Surrogate-model predictions

When Fd-3m HfMo2(100) on Pm-3m TmMg(100) is calculated with ML-r2SCAN+rVV10, the work of interfacial separation is 4.1 J/m².